These calculated values have been blurred a little, so none is exact

Compound  Symmetry  System  Theory  Remark  Result
α-quartz SiO2  -  single C atom replacing O as a nearest neighbour of the H_i defect  approximate HSE06  -  transition level above valence band (0/-1) 5.62 eV
monoclinic HfO2  P21/c  one N atom in place of a host O atom next to the Ta_Hf substitutional defect  approximate HSE06  N_O–Ta_Hf(+6) has rearranged away from the named sites; N_O–Ta_Hf(+6) may not be converged; N_O(+5) may not be converged  binding energy (positive if they attract) (N_O(+5) + Ta_Hf(+1) → N_O–Ta_Hf(+6)) -1.33 eV
4H-SiC  -  one B atom in place of a host C atom next to N occupying one C site  approximate HSE06  -  neutral-state association energy 2.94 eV
HfZrO4  Pc  substitutional Y on the Zr site paired with the N_O substitutional defect at nearest-neighbour distance, an ordered alloy  approximate HSE06  -  binding energy for N_O(+3) + Y_Zr(-1) → N_O–Y_Zr(+2) 0.1 eV
α-Al2O3  -  Ga_Al-V_Al complex  approximate HSE06  Ga_Al–v_Al(+3) can rearrange into a lower defect; Ga_Al–v_Al(+2) can rearrange into a lower defect; Ga_Al–v_Al can rearrange into a lower defect  thermodynamic charge transition level (+3/+2) from the valence band 0.13 eV
hafnon, HfSiO4  -  Y_Hf substitutional defect and the O vacancy side by side  approximate HSE06  -  binding energy (positive if they attract) (Y_Hf(-1) + v_O(0) → Y_Hf–v_O(-1)) 0.5 eV
β-Si3N4  -  Mg on Si's site next to Ti on Si's site  approximate HSE06  some electrons of Mg_Si–Ti_Si(-3) may be the host's own  binding energy (positive if they attract) (Mg_Si(-2) + Ti_Si(-1) → Mg_Si–Ti_Si(-3)) -1.06 eV
diamond cubic Si  Fd-3m  complex of Bi at a Si site and interstitial C  approximate HSE06  the host may rearrange around Bi_Si–C_i(-1)  binding energy (positive if they attract) (Bi_Si(0) + C_i(-1) → Bi_Si–C_i(-1)) 1.41 eV
wurtzite GaN  -  extra Ga atom between lattice sites with substitutional Ca on the Ga site as its nearest neighbour  approximate HSE06  -  E_B (neutral) 3.89 eV
quartz-type GeO2  -  complex of aluminum substituting for germanium and a V_O vacancy  approximate HSE06  -  stabilization energy of the pair in Al_Ge(-1) + v_O(0) → Al_Ge–v_O(-1) -0.77 eV
β-Ga2O3  C2/m  1NN complex of S on the O sublattice with Mg occupying one Ga site  approximate HSE06  -  transition level for +1/-1 relative to the VBM 1.9 eV
bixbyite In2O3  -  Hf_In-H_i pair  approximate HSE06  -  binding energy (positive if they attract) (between neutral defects) 0.03 eV